Surrogate-model predictions

With surrogate r2SCAN+rVV10, we obtain for a R-3m GaGeTe (0001)/F-43m BeTe (111)B junction an interfacial work of separation of 0.19 J m⁻².